Properties predicted by machine learning (not calculations)

Cs₃Sr₂CaF₉ (P3̄m1, #164), evaluated at temperature T = 300 K
functional: ML-DFT-r2SCAN
median group velocity of heat-carrying phonons: 1.99 km s⁻¹

tetragonal SnO₂(101)/monoclinic MgWO₄(110) interface
functional: ML-r2SCAN+rVV10 with HSE06 band edges
Ec(SnO₂) - Ec(MgWO₄): -1.54 eV